formula & symmetry & case & method & remark & result \\
\hline
La-Hf-Zr compound La₆Hf₂Zr & P4̄m2 & - & ML-r2SCAN & - & shear modulus 20 GPa \\
face-centered cubic gold(100)/trigonal calcium magnesium nitride (0001) & - & - & ML-r2SCAN+rVV10 with HSE06 band edges & this method failed a lab check & electron barrier 2.7 eV \\
P63/mmc Hf(10-11) on F-43m ZnS(100) & - & - & ML-r2SCAN+rVV10 & this method failed a lab check & work of separation 3.0 J/m² \\
K₉Ti₆Bi₃N₂O₂₄ & P1̄ & - & ML-r2SCAN & - & mean linear thermal expansion at 300 K 13 ppm/K \\
vanadium niobium sulfide V₄NbS₈ & P6₃/mmc & - & ML-r2SCAN & - & shear modulus 62 GPa \\
a-Mg₇₃As₂₇ & - & - & ML-r2SCAN+rVV10 & a learned potential made the glass & density 2.6 g/cm³ \\
ThNI & P4/nmm & substitutional Mn impurity at the Th site (MnTh) & ML-HSE06 & further charges may be stable & transition level above valence band (+1/0) 0.1 eV \\
interface of sodium tantalate with strontium titanate on a (001) NdScO₃ substrate & - & - & an ML model of a dielectric-dependent hybrid with spin–orbit coupling & this method failed a lab check & electron barrier from the first layer into the second -0.3 eV \\
YScPt & P-62m & (21-30) surface & ML-r2SCAN & - & work function 3.1 eV \\
non-crystalline Ge₅Si₄₂Se₅₃ & - & - & ML-r2SCAN with HSE06's shift & a learned potential made the glass; this method failed a lab check & predicted Tauc gap 2.0 eV \\
Ga₅(As₄O₁₃)(AsO₄)₃ & I4/mmm & - & ML-r2SCAN & - & mean lattice thermal conductivity with one isotope of each element at 300 K by the Boltzmann equation in r2SCAN 4 W/(m K) \\
NaCeTeS & R3m & (123̄2) face & ML-r2SCAN+rVV10 & - & ionization energy 3.8 eV \\
C₇H₁₄N₄OS & P1̄ & - & ML-HSE06 & - & electronic permittivity 2.8 \\
bilayer CuI & - & - & ML-r2SCAN+rVV10 & this method failed a lab check & work of separation 0.26 J/m² \\
scandium cobalt tin oxide Sc₂CoSnO₆ & R3 & - & ML-r2SCAN+U & - & hole mass 11 m_e \\
interface of Ga₀.₁₈₇₅In₀.₈₁₂₅As with In₀.₂₅Al₀.₇₅As₀.₅Sb₀.₅ on a (001) In₀.₅₅Ga₀.₄₅As substrate & - & - & ML-HSE06 with spin–orbit coupling & this method failed a lab check & electron barrier from the first layer into the second 1.1 eV \\
Ti-Zn compound TiZn₃ & Pm3̄m & (1 1 1) face & ML-r2SCAN & - & work function 4.0 eV \\
Gd₂NBr₃ & P1̄ & - & ML-r2SCAN+rVV10 & - & predicted band gap 3.1 eV \\
radium lanthanum tantalum oxide Ra₃LaTa₃O₁₂ & P1̄ & - & ML-r2SCAN & - & hole mass 6 m_e \\
Cu₂SnPS₄F & P2 & - & ML-r2SCAN+rVV10 & - & hole mass 1.1 m_e \\
trigonal magnesium bromide (0001)/B3 beryllium telluride (100) heterojunction & - & - & ML-r2SCAN+rVV10 with HSE06 band edges & - & valence offset (film less substrate) -3.2 eV \\
Dy₄N₂Te₃ & P2₁/c & - & ML-r2SCAN+rVV10 & - & shear modulus 32 GPa \\
amorphous PrYO₃ in contact with silicon & - & - & ML-r2SCAN with hybrid band edges & a learned potential made the glass; this method failed a lab check; 4f levels left out & electron barrier 1.7 eV \\
1L-ZrS₂ on a nickel monoaluminide (110) electrode & - & - & ML-r2SCAN+rVV10 & - & unrelaxed work of separation 0.9 J/m² \\